Neural-network predictions (not calculations):

Formula; Method; Interfacial energy [J/m²]
Y5Si3 on top of ZnO(000-1); ML-r2SCAN; -4.83